Machine-learning estimates, not calculations

{"formula": "InGaZnO4", "sg": "P2/m", "case": "Y occupying one Zn site adjacent to interstitial Mn, an ordered alloy", "xc": "ML-estimated HSE06", "remark": "shallow levels aren't counted", "+4/+3 thermodynamic level (from VBM) [eV]": 0.58}
{"formula": "zinc-blende GaAs", "case": "complex of Ga substituting for As and Na in place of one Ga atom", "xc": "ML-HSE06", "remark": "shallow levels aren't counted", "(+2/+1) level measured from the valence band maximum [eV]": 0.06}
{"formula": "monoclinic HfO2", "case": "complex of a V_O vacancy and an extra, interstitial nickel atom", "xc": "estimated HSE06", "remark": "shallow levels aren't counted", "(0/-1) level measured from the valence band maximum [eV]": 4.98}
{"formula": "theta-Al2O3", "case": "nearest-neighbour configuration of substitutional Se on the O site and substitutional N on the O site", "xc": "estimated HSE06", "remark": "shallow levels aren't counted", "location of ε(+2/+1) above the valence band edge [eV]": 1.26}
{"formula": "bixbyite In2O3", "case": "Ca on In's site next to interstitial Cu", "xc": "ML-estimated HSE06", "remark": "shallow levels aren't counted", "+2/+1 level, VBM-referenced [eV]": 0.63}
{"formula": "monoclinic ZrO2", "sg": "P21/c", "case": "Ba on Zr's site next to C on O's site", "xc": "ML-estimated HSE06", "remark": "shallow levels aren't counted", "-2/-4 level relative to the VBM [eV]": 4.21}
{"formula": "2H-MoS2", "case": "nearest-neighbour pair of substitutional Be on the Mo site and Li occupying one Mo site", "xc": "ML-estimated HSE06", "remark": "shallow levels aren't counted", "0/-1 level, VBM-referenced [eV]": 0.19}
{"formula": "cuprite Cu2O", "case": "one Mg atom in place of a host Cu atom adjacent to Ca at a site normally held by Cu", "xc": "ML-predicted HSE06", "remark": "shallow levels aren't counted", "transition level above valence band (+2/0) [eV]": 1.2}
{"formula": "4H-SiC", "sg": "P63mc", "case": "Al_C-Be_Si complex", "xc": "ML-HSE06", "remark": "shallow levels aren't counted", "transition level for 0/-1 relative to the VBM [eV]": 1.32}
{"formula": "alpha-GaN", "case": "Sn_Ga-Cr_i complex", "xc": "ML-predicted HSE06", "remark": "shallow levels aren't counted", "ε(+3/+2) − E_V [eV]": 1.1}
{"formula": "Hf0.5Zr0.5O2 in hafnia's polar orthorhombic form, with Hf and Zr in alternate (001) planes", "case": "interstitial Zr beside La replacing a Zr atom", "xc": "ML-HSE06", "remark": "shallow levels aren't counted", "ε(0/-1) above the valence band maximum [eV]": 4.56}
{"formula": "β-Si3N4", "sg": "P63/m", "case": "nearest-neighbour configuration of the O interstitial and the N_i defect", "xc": "ML-predicted HSE06", "remark": "shallow levels aren't counted", "-3/-5 ionization level above the VBM [eV]": 4.72}
{"formula": "rock-salt MgO", "case": "extra N atom between lattice sites next to one C atom in place of a host O atom", "xc": "ML-predicted HSE06", "remark": "shallow levels aren't counted", "+5/+3 ionization level above the VBM [eV]": 0.9}
{"formula": "diamond", "case": "Ga on C's site next to interstitial H", "xc": "ML-HSE06", "remark": "shallow levels aren't counted", "-1/-2 charge-state transition energy above the VBM [eV]": 4.94}
{"formula": "diamond cubic Si", "sg": "Fd-3m", "case": "nearest-neighbor pair of Cl substituting for Si and an Ag_Si substitution", "xc": "surrogate HSE06", "remark": "shallow levels aren't counted", "+2/+1 thermodynamic level (from VBM) [eV]": 0.14}
{"formula": "B4 zinc oxide", "case": "complex formed by Fe replacing Zn and an interstitial vanadium atom", "xc": "ML-estimated HSE06", "remark": "shallow levels aren't counted", "charge-state transition level (2+/1+) referenced to the VBM [eV]": 1.76}